Estimates, from a fitted model

# ML-estimated band gap E_g [eV]; ML-estimated compression modulus [GPa]; ML-estimated ΔH_f [eV/atom]; ML-estimated Young's modulus [GPa]
N<sub>0.7</sub>P<sub>0.3</sub>: 3.88, 80, 0.07, 178
CsNdSe<sub>2</sub>: 2.95, 36, -1.99, 53
EuCu<sub>2</sub>GeTe<sub>4</sub>: 1.02, 40, -0.58, 46.9
Cs<sub>2</sub>Sn(PS<sub>3</sub>)<sub>2</sub>: 2.78, 15, -0.82, 20.4
Dy<sub>3</sub>Rh<sub>2</sub>O<sub>7</sub>: 1.77, 180, -2.76, 187
Nb6VSb3Se25: 0.85, 28, -0.59, 38.9
KAlTe2: 2.66, 20, -0.96, 30.1
Zr<sub>0.42</sub>Ti<sub>0.58</sub>GeSe<sub>3</sub>: 0.75, 32, -0.91, 49.0